Surrogate-model predictions for materials that may not exist (not first-principles results).

Ca1 Ge3 Mo2 O9 (P4332); ML-r²SCAN; shear modulus: 34.1 GPa
SrN6(113)/CdZnTe2(112) [zincblende (110)] junction; ML-r2SCAN+rVV10 (remark: this method failed a lab check); ideal work of separation: 0.38 J m⁻²
Ba2 Bi3 Pd4 Sr1 (P-4m2); ML-r2SCAN+rVV10; shear modulus: 17.2 GPa
B12 Mg1 Si2(201) (Pbam); ML-r²SCAN; specific surface energy: 2.43 J m⁻²
Mg2Ir2Ga (Immm); ML-r²SCAN; ωp: 5.16 eV
Cu1 Sn4 Ti2(211) (Fd-3m); ML-RPBE; RPBE adsorption energy of S: -1.75 eV
junction between GaSb and In0.5625Al0.4375Sb, pseudomorphic on InP(001); ML-HSE06 with spin–orbit coupling (remark: this method failed a lab check); valence band discontinuity ΔEv (positive if higher in the first layer): 0.04 eV
a-(HfO2)0.742(La2O3)0.258; ML-r2SCAN+rVV10 (remark: a learned potential made the glass); mass per unit volume: 8.00 g/cc
a-Ge34Sb12Se54; ML-r2SCAN+rVV10 (remark: a learned potential made the glass); mass per unit volume: 4.76 g/cc
Au3 Co1 Y1 (Pm-3m); ML-r²SCAN; bulk modulus: 121 GPa
Co4 Sb1 Te3 (P63/mmc); ML-r²SCAN; predicted E_gap: 0.00 eV
Hf16 S7 (I-43m); ML-r²SCAN; E_form: -0.99 eV per atom
amorphous Al69Nb20La11 oxide; ML-r2SCAN+rVV10 (remark: a learned potential made the glass); modulus of elasticity: 125 GPa
Cl5 Nb2 O15 Sr5 V3 (Pnma), Va_O[0] center, O-rich; ML-r²SCAN; formation enthalpy: 4.47 eV
Li1 Ni1 Sn1 (Pnma), v_Li[0] center, Li-rich; ML-r²SCAN; formation enthalpy: 1.09 eV
body-centered tetragonal indium, dilute limit of Ge doping; ML-r²SCAN; enthalpy of solution from the pure element: 0.75 eV